Machine-learning estimates for real and hypothetical materials (not simulated directly):

When a (2 1 1)-oriented Hf$_3$LaSe$_4$ surface (Pm-3n, no. 223) is calculated with ML-r²SCAN, the surface energy is 0.6 J/m2.
When a (1 3 1)-oriented zinc(II) selenide surface (Fdd2, no. 43) is calculated with ML-r²SCAN+rVV10, the surface energy is 0.5 J/m2.
We ran ML-r²SCAN on Sn$_2$Fe$_2$Sc$_2$Li$_2$O$_{11}$ (P1, no. 1) and found that its shear modulus is 67 GPa.
When a (10-13)-oriented PtMn$_2$ surface (P6$_3$/mmc, no. 194) is calculated with ML-r²SCAN, the work function is 4.2 eV.
We ran ML-r²SCAN on ZrTi2S2 (F222) and found that its estimated band gap is 0.0 eV.
When amorphous Sb21Se69Nb10 is calculated with ML-r²SCAN+rVV10 (remark: a learned potential made the glass), the formation energy is -0.2 eV/atom.
We ran ML-r²SCAN+rVV10 on cubic KMgF$_3$(100) deposited on orthorhombic MgB$_7$(010) (remark: this method failed a lab check) and found that its work of separation is 1.1 J/m².
We ran an ML model of a dielectric-dependent hybrid+SOC on LaLuO3/BaHf0.75Ti0.25O3 on CaSnO3(001) (remark: this method failed a lab check) and found that its electron barrier from the first layer into the second is -2.8 eV.
We ran ML-PBEsol+U on ScLiGeS$_4$ (Cmcm, no. 63) and found that its electronic permittivity is 6.3.
When Ga$_6$Mn$_6$Gd (Immm, no. 71) is calculated with ML-r²SCAN, the bulk modulus is 82 GPa.
When a (2 0 1)-oriented CuPd$_2$Th$_2$ surface (P4/mbm, no. 127) is calculated with ML-RPBE, the adsorption energy of N by RPBE is -1.7 eV.
When the Hf$_3$Mg/amorphous HfO$_2$ interface is calculated with ML-r²SCAN (remark: a learned potential made the glass; this method failed a lab check), the effective work function is 3.4 eV.